Machine-learning estimates, not calculations

tetragonal Pt2Si(100)/orthorhombic Li3PO4(101) stack / surrogate r²SCAN+rVV10 (remark: this method failed a lab check: work of separation) / work of separation 0.7 J/m²
hexagonal La(0001)/cubic C(111) stack / surrogate r²SCAN+rVV10 (remark: this method failed a lab check: work of separation) / work of separation 4.46 J/m²
cubic MgAg(100)/rhombohedral YOF(0001) stack / surrogate r²SCAN+rVV10 (remark: this method failed a lab check: work of separation) / work of separation 0.77 J/m²
orthorhombic Ag2SiO3(001)/cubic Na2Se(110) stack / surrogate r²SCAN+rVV10 / work of separation 1.45 J/m²
tetragonal Sn(100)/monoclinic MoO2(010) stack / surrogate r²SCAN+rVV10 / work of separation 0.79 J/m²
Be(0001) on a Nb2O5(100) substrate / surrogate r²SCAN+rVV10 (remark: this method failed a lab check: a work of adhesion's change between two substrates) / work of separation 1.23 J/m²
P63/mmc Os(0001) on Pm-3n Nb3Sn(100) / surrogate r²SCAN+rVV10 / work of separation 4.7 J/m²
Fd-3m ScNi2(100) on R-3m HgIn(11-20) / surrogate r²SCAN+rVV10 / work of separation 2.59 J/m²
tetragonal Ga2Te5(101)/orthorhombic YF3(010) stack / surrogate r²SCAN+rVV10 / work of separation 0.22 J/m²
cubic YH2(111)/cubic BeSe(110) stack / surrogate r²SCAN+rVV10 (remark: this method failed a lab check: work of separation) / work of separation 0.76 J/m²
cubic Cr3Si(100)/cubic BP(100) stack / surrogate r²SCAN+rVV10 (remark: this method failed a lab check: work of separation) / work of separation 4.57 J/m²
Fm-3m TbAs(100) on P-3m1 MgAl2C2(0001) / surrogate r²SCAN+rVV10 (remark: this method failed a lab check: work of separation) / work of separation 1.02 J/m²